Surrogate-model predictions

film of orthorhombic ZrGe2(021) on cubic CuI(110) | surrogate r2SCAN+rVV10 (remark: this method failed a lab check: work of separation) | work per unit area to separate the interface into two free surfaces 0.82 J/m²